Estimates, from a fitted model

compound | ML-estimated atomic volume Ω [Å^3]
Sn2InSb2 = 28.3
Ag2Be2H4NF7 = 11.08
Mg2VBiO6 = 12.87
FeH3C3O3BrGa3 = 14.45
CsGe2Br7O6 = 27.1
Cs2KGdBr6 = 39.7
trigonal NaMnRhF6 (P321, no. 150) = 12.96
Sr2ReO4 = 13.91
NbWF11 = 14.80
TmNiAu = 17.73
Nd(FeO2)3 = 11.96
Y4CBr6 = 27.6
Ia-3d Ga2Co3Si3O12 = 9.73
Cu0.55Ga0.08Ge0.92S2 = 20.8
Br13Cu4K3Tm2 = 29.6
CsLaS2Cl8 = 29.9
Au2Gd6HfO14 = 13.97
Li2ReAgH4C5O6 = 11.63
MgAg2As = 18.40
InLuPt = 20.6
Nd4O14W3 = 13.33
Li14Na2Ti3O14 = 9.60
EuGe2H3NaO7P2 = 13.40
NaSmP2H4CSe7 = 20.9